At the ML-r2SCAN level, largely disordered RuY/HfO<sub>2</sub>, interfacial oxygen 2 nm⁻² (remark: a learned potential made the glass; this method failed a lab check) shows an effective work function of 3.5 eV.
At the ML-r2SCAN level, crystalline Ni<sub>3</sub>Ag/ZrO<sub>2</sub> (remark: a learned potential made the glass; this method failed a lab check) shows an effective work function of 4.4 eV.
At the ML-r2SCAN level, Ru<sub>3</sub>Sc/ZrO<sub>2</sub> (remark: a learned potential made the glass; this method failed a lab check) shows an effective work function of 4.0 eV.
According to ML-r2SCAN, Si<sub>3</sub>Nb/SiO<sub>2</sub> (remark: a learned potential made the glass; this method failed a lab check) has an effective work function of 4.3 eV.
According to ML-r2SCAN, NbCa/ZrO<sub>2</sub> (remark: a learned potential made the glass; this method failed a lab check) has an effective work function of 3.5 eV.
According to ML-r2SCAN, Pt<sub>3</sub>Ta/HfSiO<sub>4</sub>, interfacial oxygen 2 nm⁻² (remark: a learned potential made the glass; this method failed a lab check) has an effective work function of 5.2 eV.
At the ML-r2SCAN level, Au<sub>3</sub>Lu/ZrO<sub>2</sub> (remark: a learned potential made the glass; this method failed a lab check) shows an effective work function of 4.0 eV.
At the ML-r2SCAN level, crystalline Ti<sub>3</sub>YN<sub>4</sub>/HfO<sub>2</sub>, interfacial oxygen 2 nm⁻² (remark: a learned potential made the glass; this method failed a lab check) shows an effective work function of 4.0 eV.